Estimates from a network trained on simulations for real and hypothetical materials:

With ML-r2SCAN, we obtain for the Pd3Ga2 (111) surface (P4/mmm, No. 123) a surface formation energy of 1.29 J/m². With ML-r²SCAN+rVV10 with HSE06 band edges, we obtain for 1L-WSSe (S side down)/Al(111) (remark: this method failed a lab check) a barrier height ΦBn of 0.38 eV. With ML-r2SCAN, we obtain for an YB2/GaN(10-10) Schottky contact a γ_int of 1.00 J/m². Calculations on SrPtO3 (P21/c) with ML-r2SCAN yield a Tr(κL)/3 of the isotopically pure material at 300 K (BTE, r2SCAN functional) of 7.2 W/(m K). Calculations on Pb24H26Cl14N4Te (C2/m, No. 12) with ML-HSE06 yield an estimated E_gap of 1.94 eV. Calculations on a N_H center in C18H15N5O (P-1, No. 2) with ML-HSE06 (remark: further charges may be stable) yield a transition level ε(+1/0) measured from the VBM of 0.31 eV. With ML-vdW-DF3-opt2, we obtain for Ac4ZrAsSe4 (P2/m, No. 10) an estimated E_gap of 0.00 eV. With ML-PBEsol, we obtain for CaNi5Si2 (I4/mmm) a ρ(300 K) of 19.2 micro-ohm cm.